Neural-network predictions (not simulated directly):

With ML-r²SCAN, we obtain for a (102)-oriented MgIn2GeN4 surface [#121] an E_vac − E_VBM of 5.09 eV.

Calculations on a (100)-oriented MgZnBeS3 surface [#14] with ML-r²SCAN+rVV10 yield an E_vac − E_VBM of 6.71 eV.

Calculations on a (11-20)-oriented CsRbBi surface [#160] with ML-r²SCAN+rVV10 yield an E_vac − E_VBM of 2.09 eV.

With ML-r²SCAN, we obtain for the (010) surface of LaAsO4 [P21/c] an E_vac − E_VBM of 7.49 eV.

Calculations on a (001)-oriented Na2SrGeS4 surface [#42] with ML-r²SCAN yield an E_vac − E_VBM of 4.74 eV.

With ML-r²SCAN, we obtain for the (100) surface of BiO(NO3) [F-43m] an E_vac − E_VBM of 7.47 eV.

With ML-r²SCAN, we obtain for a (12-32)-oriented Si2BAs surface [#160] an E_vac − E_VBM of 4.97 eV.

With ML-r²SCAN+U, we obtain for a (311)-oriented Ni6PdO8 surface [#225] an E_vac − E_VBM of 5.28 eV.